{"compound": "intermetallic CrMn4Co3", "space_group": "P4/mmm", "method": "ML-PBEsol with spin–orbit coupling", "resistivity at 300 K [μΩ cm]": 25.9}
{"compound": "TiNbC2", "space_group": "R-3m", "system": "(10-14) surface", "method": "ML-RPBE", "adsorption energy of COOH by RPBE [eV]": -0.25}
{"compound": "AgNd3SiSe7", "space_group": "Fdd2", "system": "(1 5 1) slab, from the bulk band edges", "method": "ML-HSE06", "remark": "4f levels left out", "ionization potential [eV]": 5.86}
{"compound": "Cl5H6Br2Pd5", "space_group": "P-1", "method": "ML-r2SCAN+rVV10", "hole mass [m_e]": 5.6}
{"compound": "In5As3Se3", "space_group": "Pmm2", "method": "ML-r2SCAN and r2SCAN+rVV10", "static dielectric constant": 13.2}
{"compound": "BaIr4Sn6", "space_group": "I-42m", "method": "ML-r2SCAN", "resistivity at 300 K [μΩ cm]": 58}
{"compound": "GaSb(110) contacted by Pt7Cu", "method": "ML-r2SCAN with HSE06 band edges", "remark": "this method failed a lab check", "electron barrier [eV]": 0.40}
{"compound": "silicon lanthanum aluminum oxynitride glass (La/(Si+La+Al) = 0.2, Al/(Si+La+Al) = 0.08, N/(N+O) = 0.31)", "method": "an ML model of a learned potential", "density [g/cm³]": 3.54}
{"compound": "LaCoO5Pt", "space_group": "P-1", "method": "ML-HSE06, on the structure from r2SCAN+U", "electronic permittivity": 6.36}
{"compound": "MgZn7Te8", "space_group": "F-43m", "system": "Te migration by the interstitial mechanism, path: the easiest", "method": "ML-HSE06 on a learned potential's paths", "migration barrier [eV]": 0.20}
{"compound": "sodium strontium orthoborate", "space_group": "P2_1/c", "method": "ML-r2SCAN and HSE06", "electronic permittivity": 2.66}
{"compound": "palladium dioxide", "space_group": "P4_2/mnm", "method": "an ML model of the bands' velocities (r2SCAN, with PBEsol's spin-orbit correction)", "plasma energy in r2SCAN [eV]": 2.47}
{"compound": "niobium germanide (NbGe6)", "space_group": "P2_1/c", "system": "(1 1 0) slab", "method": "ML-r2SCAN", "work function [eV]": 4.55}
{"compound": "tin strontium palladium fluoride (SnSrPdF6)", "space_group": "Aea2", "system": "300 K", "method": "ML-r2SCAN", "isotopically pure lattice thermal conductivity [W/(m K)]": 1.19}
{"compound": "CaGa2Se4", "space_group": "Cccm", "method": "ML-r2SCAN+rVV10", "bulk modulus [GPa]": 38.9}
{"compound": "amorphous Mo79Ga21 oxynitride with 36% N", "method": "ML-r2SCAN+rVV10", "remark": "a learned potential made the glass", "Young's modulus [GPa]": 106}